| compound | space group | system | theory | remark | result |
|---|---|---|---|---|---|
| ordered Ti<sub>3</sub>In<sub>0.5</sub>Al<sub>0.5</sub> | P-6m2 | - | ML-r2SCAN | - | Im ε<sub>inter</sub> at ħω = 1 eV 47 |
| Ba4La7Al11Fe9 | P-6m2 | - | ML-r2SCAN | - | elastic constant C<sub>44</sub> 24 GPa |
| NbCo<sub>2</sub>Bi | R3 | - | ML-r2SCAN | - | Im(ε) at 633 nm 29 |
| Sm<sub>2</sub>MgSe<sub>4</sub> | Pnma | - | ML-r2SCAN+rVV10 shifted to the HSE06 gap | - | index of refraction along c at a wavelength of 589 nm 2.6 |
| Ti<sub>2</sub>MnIr<sub>2</sub>CuAl<sub>2</sub> | P-4m2 | - | ML-r2SCAN | - | bulk modulus −V(∂P/∂V) 213 GPa |
| Ti<sub>5</sub>Sn<sub>3</sub> | P6<sub>3</sub>/mcm | - | ML-r2SCAN | - | worst-axis resistivity scaling figure of merit ρ<sub>0</sub> × λ 38 ×10⁻¹⁶ Ω m² |
| C<sub>6</sub>H<sub>6</sub>F<sub>4</sub>P<sub>4</sub>O<sub>8</sub> | P2<sub>1</sub>/c | - | ML-HSE06 | - | predicted E<sub>g</sub>^dir 7.2 eV |
| LaPd<sub>2</sub>Al<sub>4</sub>Si | P4/nmm | - | ML-r2SCAN | - | average interband ε₂ between 800 and 2500 nm 31 |
| YIn<sub>3</sub> | R-3m | - | ML-r2SCAN | - | average interband ε₂ between 800 and 2500 nm 58 |
| BaNa<sub>2</sub>Mo<sub>3</sub>O<sub>11</sub> | Pmc2<sub>1</sub> | at T = 300 K | ML-r2SCAN | - | median phonon group velocity (heat-carrying modes) 2.0 km s⁻¹ |
| MnPF4 | I41/amd | - | ML-r2SCAN+U and HSE06 | - | total IR intensity 2643 km/mol |
| Al-terminated 211 MAX-type Nb<sub>2</sub>AlC(0001)/Ir(111) interface | - | - | ML-r2SCAN+rVV10 | this method failed a lab check | Young contact angle θ<sub>Y</sub> 46 deg |
| Y<sub>5</sub>Pd<sub>2</sub>Ni<sub>3</sub>Al<sub>15</sub> | I4mm | - | ML-r2SCAN | - | visible light transmission (VLT) through a 10 nm film 23 % |
| SmBiS<sub>3</sub> | R-3 | - | ML-r2SCAN+SOC | - | VB spin-splitting coefficient α 0.000 eV Å |
| CaMg2In5 | I4/mmm | - | ML-r2SCAN | - | N(E<sub>F</sub>) 0.39 per eV per atom |
| monoclinic FeKrNiS4Zn | C2/m | - | ML-r2SCAN+rVV10 | - | total magnetic moment per atom 0.00 μB per atom |
| Ru<sub>2</sub>AgGe | P2<sub>1</sub> | - | ML-r2SCAN | - | Poisson's ratio (μ) 0.35 |
| aragonite-type europium(II) carbonate | - | at T = 300 K | ML-r2SCAN | - | phonon thermal conductivity parallel to c 2.6 W m-1 K-1 |
| C11H16Cu3N6OS3 | P-1 | - | ML-r2SCAN+rVV10 | - | predicted band-gap deformation potential dE_g/d ln V -0.2 eV |
| amorphous In<sub>0.55</sub>Al<sub>0.29</sub>Sn<sub>0.16</sub>O<sub>1.58</sub> | - | - | ML-r2SCAN with HSE06's shift | a learned potential made the glass; this method failed a lab check | RI at 633 nm 1.98 |
| PdTa<sub>2</sub>Zn<sub>6</sub> | R-3m | - | ML-r2SCAN | - | Im ε<sub>inter</sub> at ħω = 1 eV 42 |
| Sc<sub>2</sub>Cr<sub>2</sub>O<sub>7</sub> | I4<sub>1</sub>/a | - | ML-r2SCAN+U | - | θ<sub>CW</sub> 219 K |
| Y<sub>2</sub>CrO<sub>6</sub> | Aea2 | - | ML-r2SCAN | - | mean LO phonon frequency ω<sub>LO</sub> 55 meV |
| Ca2ScCr3Se8 | R-3m | - | ML-r2SCAN | - | predicted V(∂E<sub>g</sub>^dir/∂V) -0.9 eV |
| TlSc(SO4)2 | P-3m1 | - | ML-r2SCAN | - | rate of change of the band gap with pressure 18 meV/GPa |
| LaLu6Sn6 | Immm | - | ML-r2SCAN | - | Im ε<sub>inter</sub> at ħω = 1.25 eV 22 |
| AlSeCl7 | P-1 | - | ML-r2SCAN+rVV10 | - | predicted E<sub>g</sub>^dir 3.2 eV |
| Na<sub>2</sub>In<sub>2</sub>O(OH)<sub>6</sub> | I-42m | - | ML-r2SCAN shifted to the HSE06 gap | - | optical absorption edge at 10 μm⁻¹ (direct transitions only) 5.5 eV |
| Ba<sub>2</sub>Er(BO<sub>3</sub>)<sub>2</sub>Cl | P2<sub>1</sub>/m | - | ML-r2SCAN shifted to the HSE06 gap | - | long-wavelength birefringence 0.04 |
| Ni<sub>2</sub>Sb<sub>2</sub>S<sub>5</sub> | R32 | - | ML-r2SCAN+rVV10 | - | maximum magnetic moment on an individual atom 1.2 μB |
| K2MnTe2 | Ibam | - | ML-r2SCAN+rVV10 | - | phonon contribution to the Helmholtz free energy (T = 1000 K) -516 meV per atom |
| La<sub>2</sub>ScNiAs<sub>2</sub>Sn<sub>3</sub> | Amm2 | - | ML-r2SCAN | - | binding energy per atom relative to free atoms (SOC included) 4.4 eV/atom |